Neural-network predictions for materials that may not exist (not calculations):

According to ML-r2SCAN, an amorphous SiO2–HfO2 dielectric stack incorporating a layer of Ga–Hg–O with cation fractions of 75% Ga and 25% Hg (remark: a learned potential made the glass; this method failed a lab check; the HfO2 is largely crystalline) has a threshold-voltage change (ΔV_TH) of -0.292 V.
At the ML-r2SCAN level, an amorphous SiO2–HfO2 dielectric stack incorporating a layer of Mo–Po–O with cation fractions of 50% Mo and 50% Po (remark: a learned potential made the glass; this method failed a lab check; the HfO2 is largely crystalline) shows a threshold-voltage change (ΔV_TH) of -0.794 V.
According to ML-r2SCAN, amorphous SiO2/HfO2 with an oxide layer of 75% Sn and 25% C (remark: a learned potential made the glass; this method failed a lab check; the HfO2 is largely crystalline) has a threshold-voltage change (ΔV_TH) of -0.082 V.
According to ML-r2SCAN, amorphous SiO2/HfO2 with an oxide layer of 75% Ga and 25% In (remark: a learned potential made the glass; this method failed a lab check; the HfO2 is largely crystalline) has a threshold-voltage change (ΔV_TH) of 0.047 V.
At the ML-r2SCAN level, an amorphous SiO2–HfO2 dielectric stack incorporating a layer of Y–Te–O with cation fractions of 75% Y and 25% Te (remark: a learned potential made the glass; this method failed a lab check; the HfO2 is largely crystalline) shows a threshold-voltage change (ΔV_TH) of -0.432 V.
According to ML-r2SCAN, an amorphous SiO2–HfO2 dielectric stack incorporating a layer of Ti–La–O with cation fractions of 75% Ti and 25% La (remark: a learned potential made the glass; this method failed a lab check; the HfO2 is largely crystalline) has a threshold-voltage change (ΔV_TH) of -0.219 V.
At the ML-r2SCAN level, an amorphous SiO2–HfO2 dielectric stack incorporating a layer of Sm–V–O with cation fractions of 75% Sm and 25% V (remark: a learned potential made the glass; this method failed a lab check; the HfO2 is largely crystalline) shows a threshold-voltage change (ΔV_TH) of -0.378 V.
According to ML-r2SCAN, an amorphous SiO2–HfO2 dielectric stack incorporating a layer of V–Sr–O with cation fractions of 50% V and 50% Sr (remark: a learned potential made the glass; this method failed a lab check; the HfO2 is largely crystalline) has a threshold-voltage change (ΔV_TH) of -0.637 V.